# Approximate values from a learned model (not first-principles results)

ML-r²SCAN+rVV10 predicts that C10H8SnN14 in P-1 has a hole density of states mass of 9 m_e.